Surrogate-model predictions

N on the Si sublattice as a nearest neighbour of the P-on-Si substitution in zinc-blende SiGe (an ordered alloy) was studied in ML-predicted HSE06, where its binding energy (positive if they attract) (N_Si(0) + P_Si(+1) → N_Si–P_Si(+1)) equals 0.18 eV.

Interstitial Co diffusion in Al2O3 in C2/m (θ-phase, charge +2) was studied in surrogate r2SCAN, where its energy barrier for diffusion (excluding formation) equals 0.51 eV.

As substituting for Hf with the Mo_Hf substitutional defect as its nearest neighbour in HfO2 in Pca21 was studied in surrogate HSE06, where its energy released by the reaction As_Hf(+1) + Mo_Hf(0) → As_Hf–Mo_Hf(+1) equals 0.22 eV.

A nearest-neighbor pair of an extra, interstitial Li atom and a Sn_Zr substitution in monoclinic ZrO2 was studied in ML-HSE06, where its binding energy at E_F = the host's own trapped hole's level equals 0.06 eV.

Se substituting for O as a nearest neighbour of interstitial F in c-In2O3 was studied in ML-predicted HSE06, where its neutral binding energy equals 0.67 eV.

A complex of the N vacancy and a Co_i interstitial in hexagonal BN was studied in surrogate HSE06 (remark: shallow levels aren't counted), where its ε(+2/+1) referenced to the valence band edge equals 1.06 eV.

N in interstitial configuration in charge state 0 in SiO2 (α-quartz) was studied in surrogate HSE06, where its energy barrier for diffusion (excluding formation) equals 1.43 eV.

Substitutional Nb on the In sublattice paired with Zn in place of one Ga atom in crystalline InGaZnO4, with Ga and Zn ordered in rows was studied in ML-estimated HSE06 (remark: shallow levels aren't counted), where its E(+2/+1) − E_VBM equals 0.06 eV.

Within ML-estimated HSE06, the Nb-on-Ga substitution and P on the Ga sublattice on neighbouring sites in CuAu-I ordered InGaAs2 in P-4m2 (an ordered alloy) is found to have a binding energy of the complex formed via Nb_Ga(0) + P_Ga(+2) → Nb_Ga–P_Ga(+2) of 0.15 eV.

The nearest-neighbour pair of Mg at a site normally held by La and the Y-on-Al substitution in rhombohedral LaAlO3 was studied in ML-estimated HSE06, where its defect-pair binding energy for Mg_La(-1) + Y_Al(0) → Mg_La–Y_Al(-1) equals 0.44 eV.

Within ML-estimated HSE06, a complex of a Mn atom occupying a Ga site and a K atom at an interstitial site in wurtzite GaN in P63mc is found to have a binding energy (positive if they attract) (between neutral defects) of 2.31 eV.

Within ML-r2SCAN, interstitially diffusing C in charge state +2 in GeO2 (rutile) is found to have a rate-limiting migration barrier of 1.31 eV.

Within ML-predicted HSE06, a complex of Sn substituting for Al and one H atom in an interstitial position at nearest-neighbour separation in wurtzite AlN (remark: shallow levels aren't counted) is found to have a +2/0 thermodynamic level (from VBM) of 2.44 eV.

Within ML-estimated r2SCAN, P on interstitial sites carrying total charge +5 in zinc-blende CdTe is found to have a migration energy of 1.74 eV.

Mobile interstitial Te carrying total charge -2 in bulk 2H-MoS2 was studied in ML-r2SCAN, where its diffusion barrier equals 1.23 eV.

Ar interstitial [0] in HfZrO4 (ordered ferroelectric) was studied in estimated HSE06, where its migration enthalpy equals 1.53 eV.

A nearest-neighbor pair of an O atom at an interstitial site and Ba at a Zn site in wurtzite ZnO in P63mc was studied in ML-predicted HSE06 (remark: shallow levels aren't counted), where its energy of the +1/0 transition above the valence band top equals 0.68 eV.

Substitutional Al on the C sublattice next to substitutional Al on the Si sublattice in 3C-SiC was studied in ML-predicted HSE06, where its fixed-charge binding energy for Al_C(+1) + Al_Si(-1) → Al_C–Al_Si(0) equals 1.1 eV.

Within ML-estimated HSE06, a vacancy on the O sublattice next to Ga at an interstitial site in β-Ga2O3 in C2/m is found to have a binding energy (positive if they attract) (Fermi level at the host's own trapped hole's level) of -1.46 eV.

Within ML-estimated HSE06, interstitial Li next to interstitial Ni in Si-I is found to have a neutral complex dissociation energy of 0.08 eV.

Interstitial Fe, q = +3 in rock-salt MgO was studied in ML-predicted HSE06, where its migration energy equals 0.84 eV.

Within surrogate HSE06, the B_Zn-Ga_Zn complex in zinc-blende ZnSe is found to have a Fermi-level-dependent binding energy at the conduction band's bottom of 0.64 eV.

Within estimated HSE06 hybrid DFT, Cl on O's site next to interstitial vanadium (V, which isn't a vacancy) in Cu2O in Pn-3m is found to have a binding energy E_b (Cl_{O}[1+] + vanadiumᵢ[2+] ⇌ (Cl_{O}–vanadiumᵢ)[3+], energy cost of separating the pair) of -1.11 eV.

The nearest-neighbour pair of one Sn atom in place of a host Zn atom and the O interstitial in zinc-blende ZnS in F-43m was studied in surrogate HSE06, where its binding energy with pair and constituents neutral equals 2.25 eV.

Within ML-predicted HSE06, a complex of a gallium atom occupying a germanium site and an extra, interstitial nitrogen atom in Ge-I is found to have a binding energy at E_F = the valence band's top of 0.75 eV.

Within surrogate HSE06, a La_Ti substitution next to Nb at a Ti site in rutile TiO2 (remark: shallow levels aren't counted) is found to have a transition level below conduction band (+1/0) of 2.93 eV.

Within surrogate HSE06, Si on Hf's site next to interstitial Mn in HfSiO4 in I41/amd is found to have a pair binding energy (Si_Hf(0) + Mn_i(0) → Si_Hf–Mn_i(0)) of 2.25 eV.

Within ML-estimated HSE06, Ge at a site normally held by In next to Ca at a site normally held by In in zinc-blende InP is found to have a neutral binding energy of 1.72 eV.

Zn replacing a Ga atom paired with an extra, interstitial As atom in ZB GaAs was studied in ML-HSE06, where its complex binding energy, Zn_Ga(-1) + As_i(+1) → Zn_Ga–As_i(0) equals 0.68 eV.